tetragonal Mg6MnNiO8 (P4/mmm), (001) facet | ML-r2SCAN+U | valence band maximum below the vacuum level: 3.7 eV
orthorhombic Cu2GeN2 (Cmc21), (010) facet | ML-r2SCAN | valence band maximum below the vacuum level: 4.9 eV
tetragonal Cu2O8Sr5 (I4/mmm), (100) facet | ML-r2SCAN+U | valence band maximum below the vacuum level: 3.9 eV
orthorhombic KO5Sc3 (Pnma), (001) facet | ML-r2SCAN | valence band maximum below the vacuum level: 5.4 eV
monoclinic Ga2O5Zr (C2/m), (001) facet | ML-r2SCAN | valence band maximum below the vacuum level: 7.6 eV
SrLuAgS3 (C2/m), (10-1) surface | ML-r2SCAN+rVV10 | valence band maximum below the vacuum level: 4.8 eV
tetragonal CsO4Tc (I41/a), (001) facet | ML-r2SCAN | valence band maximum below the vacuum level: 7.6 eV
monoclinic BrI2La (P21/m), (001) facet | ML-r2SCAN+rVV10 | valence band maximum below the vacuum level: 6.8 eV
AgCu3I4 (I-42m), (001) surface | ML-r2SCAN | valence band maximum below the vacuum level: 5.2 eV
rhombohedral AtCa3Cu2IO4 (R3m), (11-23) facet | ML-r2SCAN | valence band maximum below the vacuum level: 4.3 eV
orthorhombic Cs2KNaTe2 (Ibam), (010) facet | ML-r2SCAN | valence band maximum below the vacuum level: 3.3 eV
GeSeS (C2), (111) surface | ML-r2SCAN+rVV10 | valence band maximum below the vacuum level: 6.0 eV